* orthorhombic LaMg₂Ga₄ [Immm, No. 71]: ML-r²SCAN bulk modulus 61 GPa